Crystal; Symmetry; System; Theory; Remark; Result
amorphous La2O3-Al2O3-SiO2 (15.7 mol% Al2O3 and 14.8 mol% SiO2, balance La2O3); -; -; an ML model of a learned potential; -; specific mass 5.46 g cm⁻³
intermetallic Y2Ir8InSn; P-4m2; (100) slab; ML-r2SCAN; -; surface energy σ 1.87 J m⁻²
intermetallic Ba3PdZn2; Pnma; (100) slab; ML-r2SCAN; -; surface energy σ 0.43 J m⁻²
amorphous SiO2–HfO2 dielectric stack incorporating a layer of Ti–In–O with cation fractions of 75% Ti and 25% In; -; -; ML-r2SCAN; "a learned potential made the glass; this method failed a lab check; the HfO2 is largely crystalline"; ΔVt -0.088 V
Cr2CdNiSb2O12; P31m; -; ML-r2SCAN; without LO-TO splitting; ω_max(Γ) 799 cm^-1
1L-WSe2 in contact with TaS2; -; -; ML-r2SCAN+rVV10; -; rigid work of separation 0.35 J m⁻²
ZrIr2 on AlN(10-10); -; -; ML-r2SCAN with HSE06 band edges; this method failed a lab check; φ_Bn 2.90 eV
InSe (indium monoselenide); C2/m; P_Se defect, in the growth environment that most promotes this defect; ML-r2SCAN+rVV10 with HSE06 band edges; further charges may be stable; midgap formation energy 0.83 eV